A fitted model's guesses for materials that may not exist (not first-principles results):

Lu2Fe3Co4B3 (P6/mmm)
functional: ML-r²SCAN
ΔH_f: -0.3 eV per atom

Ca2GaSbAs (Imm2)
functional: ML-r2SCAN+rVV10
ΔH_f: -0.9 eV per atom

Zr3Mo8TiO32 (P2/m)
functional: ML-r²SCAN
ε_elec from r2SCAN: 3.9

C15H16INORu (P-1)
functional: ML-HSE
estimated bandgap energy: 3.4 eV

a-Ta-Ba-Zr-O (cation ratio Ta:Ba:Zr = 57:28:15)
functional: ML-r2SCAN with HSE06's shift
remark: a learned potential made the glass; this method failed a lab check
estimated Tauc gap: 5.0 eV

NaLaGa4S8 (Fddd), Si on Ga's site
functional: ML-HSE
remark: further charges may be stable
E(0/1-) - E_VBM: 3.1 eV

amorphous Al2O3 with a crystalline HfMoC2 metal gate
functional: ML-r²SCAN
remark: a learned potential made the glass
unrelaxed interfacial separation energy per unit area: 1.4 J/m2

BaBiAsPbSe5 (P2_1)
functional: ML-r2SCAN+rVV10
bulk modulus: 32 GPa

Ba2SiO4 (P2_1/c)
functional: ML-r²SCAN
electron band mass: 0.7 m0

Ag2ReI4Br2 (P-1)
functional: ML-r2SCAN+rVV10
electron band mass: 3 m0

a-Si19.3Y7.9Al6.7Ti5.5O38.8N21.8
functional: an ML model of a learned potential
mass per unit volume: 3.5 g/cc

interface of BaHfxTi1−xO3 (x = 0.75) with SrZrO3 (substrate: PrScO3(001))
functional: an ML model of a dielectric-dependent hybrid + SOC
remark: this method failed a lab check
E_v(BaHf0.75Ti0.25O3) - E_v(SrZrO3): 0.3 eV

Sc6Mn2Sn (Immm)
functional: ML-r²SCAN
ω_p: 1.5 eV

O14H10I2Cu2N4 (P-1)
functional: ML-HSE
estimated bandgap energy: 4.1 eV

(11-20) CaTiSeO6 surface (P312), from the bulk band edges
functional: ML-r²SCAN
VBM depth below vacuum: 7.9 eV

Na2TaOF5 (Cm)
functional: ML-HSE
estimated bandgap energy: 7.0 eV